{"formula": "non-crystalline Hf25Se33Te42", "xc": "ML-r2SCAN with HSE06's shift", "remark": "a learned potential made the glass; this method failed a lab check", "estimated Tauc gap [eV]": 1.29}
{"formula": "non-crystalline Fe13In6Se7Te74", "xc": "ML-r2SCAN with HSE06's shift", "remark": "a learned potential made the glass; this method failed a lab check", "estimated Tauc gap [eV]": 0.72}